## Cs6AuH3Br2 in C2/m
ML-r2SCAN+rVV10 shifted to the HSE06 gap results
onset of direct absorption at 10 per μm: 3.64 eV

## Rb2SnAtBr3 in I4mm
ML-r2SCAN+rVV10 shifted to the HSE06 gap results
onset of direct absorption at 10 per μm: 2.31 eV

## Y2InLa2 in P4/mbm
ML-DFT (r2SCAN) results
sunlight absorbed by an opaque piece: 39.7 %

## Li4Be3(SbO4)3Cl in P-43n, calculated at 300 K
ML-DFT (r2SCAN) results
four phonon percent of heat carrying phonons scattering: 5.47